Surrogate-model predictions

estimated HSE06 run on β-Ga2O3 (space group C2/m), N replacing an O atom next to substitutional P on the O sublattice finished: neutral-state association energy = 1.87 eV
ML-predicted r2SCAN run on HfO2, C_Hf–V_Hf pair, q = -4, monoclinic finished: migration energy = 3.76 eV
ML-predicted HSE06 run on 4H-SiC (space group P63mc), complex of S on the Si sublattice and interstitial H at nearest-neighbour separation finished: E_B (neutral) = 2.28 eV
ML-estimated HSE06 run on wurtzite GaN, C_Ga-F_N pair finished: binding energy for E_F pinned at the conduction band's bottom = 2.12 eV